Learned estimates of DFT results (not calculations).

ML-r²SCAN run on Ca7In2SiP8 (P21/m) finished: estimated electronic band gap = 1.19 eV
ML-r²SCAN run on Nb3SnSb3Mo9 (Pmmm) finished: estimated electronic band gap = 0.00 eV
ML-r²SCAN+U run on V4InNi3Ag3O16 (P212121) finished: estimated electronic band gap = 2.29 eV
ML-r²SCAN run on Nb2IrB2 (Pnnm) finished: estimated electronic band gap = 0.00 eV
ML-r²SCAN run on Ti3Pd4In2 (C2/m) finished: estimated electronic band gap = 0.00 eV
ML-revTPSS run on Ga2BiSi2 (P4/mbm) finished: estimated electronic band gap = 0.00 eV
ML-r²SCAN+rVV10 run on BaAg4In4 (P42/nmc) finished: estimated electronic band gap = 0.00 eV
ML-r²SCAN run on Ca7CoZr12S32 (Cm) finished: estimated electronic band gap = 0.82 eV
ML-r²SCAN run on Al4Ga2Fe3Ni3Rh12 (P4/mmm) finished: estimated electronic band gap = 0.00 eV
ML-r²SCAN run on Ti3RhGa3 (C2/m) finished: estimated electronic band gap = 0.00 eV
ML-r²SCAN+rVV10 run on Th2H2TeS2 (P63mc) finished: estimated electronic band gap = 2.49 eV
ML-r²SCAN run on VON (P41) finished: estimated electronic band gap = 0.84 eV